This document contains no calculations or measurements, only machine-learned estimates of what each named method would give. Some random noise has been added.

For the Co_i defect with F on a host lattice site as its nearest neighbour in Ge (Fd-3m), the complex binding energy (sum of the two neutral formation energies minus that of the neutral pair) expected from ML-HSE06 is about 1.8 eV.
For the association energy (energy released on pairing, with all species neutral) of a defect pair in 3C-SiC with a single Mn interstitial next to a single H atom replacing C, ML-HSE06 yields 4.5 eV.
The ML-r2SCAN+rVV10 relaxed work of adhesion for B-ended HfB2(0001) (aluminium diboride structure) covered first with B impurities at 1.3e15 cm⁻² and then with W(110) (remark: this method has passed no lab check, and failed one on pairs that react) is about 4.1 J/m2.
Density functional theory with ML-HSE06 puts the neutral-pair binding energy for Bi substituting for O adjacent to a single La atom replacing Al in Al2O3 (C2/m) at -0.4 eV.
ML-r2SCAN | the Zr2Si (relaxed from COD 2310931)/Si(111) interface with the Au_i defect (remark: an idealized interface) | dopant segregation energy | about -2.6 eV
If ML-HSE06 is used for a single C atom replacing S as a nearest neighbour of Br at a site normally held by S in zinc-blende ZnS (remark: all defects neutral), the resulting pair binding energy is 3.37 eV.
In the ML-HSE06 description of one Nb atom in an interstitial position paired with Ca at a site normally held by Mo at nearest-neighbour distance in bulk 2H-MoS2, the pair dissociation energy (energy needed to split the neutral pair into isolated neutral defects) is 2.9 eV.
What does ML-r2SCAN give for the segregation energy (dopant energy at the best interface site minus that inside the semiconductor) of ScIr on SiGe(110) with substitutional B at the interface (remark: an idealized interface)? -0.2 eV.
For the Ag_i defect paired with interstitial O at nearest-neighbour distance in SiGe (remark: all defects neutral), the pair binding energy at the ML-HSE06 level of theory is 0.52 eV.
Modelling the nearest-neighbour pair of the Sn_Ga substitutional defect and the Pd_i defect in GaAs (remark: all defects neutral) with ML-HSE06, one finds that the defect-pair binding energy is about 0.2 eV.
Estimated work of separation after relaxation for Cu(001) on shcherbinaite-type V2O5(001) with 0.60 ML of H between them (remark: not checked against measurements) (ML-r2SCAN): 0.73 J/m².
Property: pair binding energy (energy of the isolated neutral defects minus that of the neutral pair); system: the nearest-neighbour pair of Ru at an interstitial site and a substitutional Ta atom in Ge (Fd-3m); ML-HSE06 value: 1.8 eV.
In the case of substitutional Se directly beside an interstitial Ni atom in Si, the neutral complex binding energy from ML-HSE06 is 0.70 eV.
